Predictions of a model fitted to DFT for real and hypothetical materials

With ML-r²SCAN, we obtain for VH2 on InAlAs2(001) an interface energy of 1.16 J/m2.